Estimates, from a fitted model

ML-estimated elastic constant C11 [GPa]
Rb₃Er₂I₉: 23.7
K₂PdBr₆: 22.2
V₃Co: 369
HoPS4: 82
Rb₃CoNiCl₇: 34.7
Ba₂Y₂C₃N₄O₂₁: 65
Cu2.8017Rh0.1475Al0.9088Zn0.142 [Fm-3m]: 178
SmCu₂F₇: 92